Compound, Theory, Remark, Barrier height Φ_Bn [eV]
"HgF₂ (111) covered by Pd₄S (110), coincidence cell 3", ML-r2SCAN+rVV10 with HSE06 band edges, this method failed a lab check, 0.0
AgAuF₄ (110) covered by HfRu (110), ML-r2SCAN+rVV10 with HSE06 band edges, this method failed a lab check, 0.9